Estimates for ideal, clean interfaces

{"formula": "tetragonal Ir₃Si(001) on a cubic NbRh₃(100) substrate", "xc": "ML-r2SCAN+rVV10", "work of separation [J/m²]": 7.16}
{"formula": "orthorhombic Ta₅B₆(010) on a rhombohedral Bi(0001) substrate", "xc": "ML-r2SCAN+rVV10", "work of separation [J/m²]": 1.14}